None of the values below was calculated or measured; each is a machine-learned estimate of what the named method would yield. Some random noise has been added.

Checked the surrogate r2SCAN+rVV10 relaxed work of adhesion for the Pt(001)/monoclinic tungsten trioxide-structured WO3(010) boundary decorated with a sheet density of 3.6e14 nitrogen atoms per cm² (remark: this method failed a lab check: a work of adhesion's change between two substrates) and got 0.39 J m-2.
In the case of the W(110)/molybdenum disilicide-structured MoSi2(101) stack with 8.6e14 atoms/cm² of chlorine between the layers (remark: not checked against measurements), the work of adhesion (energy per area to part the interface into relaxed surfaces, leaving the impurity where the energy is lower) from surrogate r²SCAN is 0.1 J m-2.
With the surrogate r²SCAN functional, the relaxed film-substrate work of separation for Ni(111) on TaN-terminated TaN(11-21) (ε-TaN type) with 6.7e14 atoms/cm² of oxygen where the two meet (remark: not checked against measurements) works out to about 1.13 J m-2.
Based on surrogate HSE, the binding energy (positive if they attract) (between neutral defects) for a Cu dopant on a Si site adjacent to a Na dopant on a Ge site in zinc blende SiGe (F-43m, an ordered alloy) is estimated at about 2.1 eV.
For a system consisting of the Sr5Ge3/SiGe(001) heterointerface hosting an interstitial aluminum atom (remark: an idealized interface), the surrogate r²SCAN segregation energy (best interface site versus semiconductor bulk, negative values favour pile-up) is about -2.4 eV.
At the surrogate r²SCAN level, the segregation energy for an interface between Lu and Si(110) containing the boron-on-Si substitution (remark: an idealized interface) is about -0.87 eV.
In this work, the trap binding energy (last interstitial only, all species neutral, positive if trapped) for interstitial aluminum held at a vacancy whose nearest neighbours include three As in Si at the surrogate HSE level is 4.7 eV.
Q: What is the surrogate HSE overall cluster binding energy (all species neutral, positive when more stable than the fully separated parts) for a vacancy with one Sb and one Mg on neighbouring lattice sites in diamond cubic Si (Fd-3m)? A: 4.25 eV.
Turning to a substitutional carbon atom at the plane of contact between HfGa2 and Ge(001) (remark: an idealized interface), the surrogate r²SCAN solute segregation energy (energy with the dopant at its preferred interface site less that with it in the semiconductor) amounts to about -0.9 eV.
The predicted segregation energy (best interface site versus semiconductor bulk, negative values favour pile-up) for the NbSi2/Ge(110) heterointerface hosting the bismuth-on-Ge substitution (remark: an idealized interface), using surrogate r²SCAN, is -1.2 eV.
Evaluating the work of separation (relaxed separated slabs minus the joined interface, per unit area, with the impurity on its preferred side) for Ir(001) on ZrO2(-111) (baddeleyite type) with titanium at an areal density of 4.5 nm^-2 between them (remark: this method failed a lab check: a work of adhesion's change between two substrates) with surrogate r2SCAN+rVV10 gives about 2.2 J m-2.
When a hafnium interstitial paired with a tantalum substitutional on silicon in zinc-blende SiGe (ordered alloy phase) is treated with surrogate HSE, the association energy for neutral pair from neutral constituents (energy cost of separating the pair) is 1.8 eV.
The surrogate HSE binding energy (positive if they attract) (between neutral defects) for Br on Ge's site next to interstitial Co in diamond-cubic Ge (Fd-3m) is 1.58 eV.
For a complex of a Br-for-N substitution and interstitial B in β-silicon nitride, the complex binding energy (energy cost of separating the pair) for neutral defects expected from surrogate HSE is about 0.4 eV.
